Estimated by a model fitted to DFT

Calculations on Pm-3m LuPd(100) on P-31m BaSb2O6(10-12) with surrogate r2SCAN+rVV10 (remark: this method failed a lab check: work of separation) yield a work of separation W_sep of 3.79 J/m². Calculations on Fd-3m NdPt2(110) on Pnma Sb2S3(100) with surrogate r2SCAN+rVV10 (remark: this method failed a lab check: work of separation) yield a work of separation W_sep of 1.71 J/m².